Estimated by a model fitted to DFT

| compound | space group | system | functional | remark | result |
|---|---|---|---|---|---|
| corundum (Al2O3) | - | I at an O site paired with a N atom occupying an O site | surrogate HSE06 | - | energy gain upon I_O(+1) + N_O(-1) → I_O–N_O(0) 0.69 eV |
| monoclinic ZrO2 | P21/c | Nb on Zr's site next to S on O's site | ML-predicted HSE06 | shallow levels aren't counted | location of ε(-1/-2) above the valence band edge 5.17 eV |
| 4H-SiC | - | Au_Si-Ge_Si complex | ML-estimated HSE06 | - | complex binding energy with E_F at the conduction band's bottom -0.11 eV |
| Si-I | - | Sb_Si substitution paired with an extra, interstitial cobalt atom | ML-predicted HSE06 | shallow levels aren't counted | position of the +2/+1 level above the VBM 0.74 eV |
| monoclinic HfO2 | - | substitutional Te on the O site adjacent to an interstitial Cu atom | surrogate HSE06 | - | binding energy for E_F pinned at mid-gap 0.76 eV |
| wurtzite GaN | - | Y_Ga-Zn_Ga pair | estimated HSE06 | shallow levels aren't counted | ε(0/-1) − E_V 0.4 eV |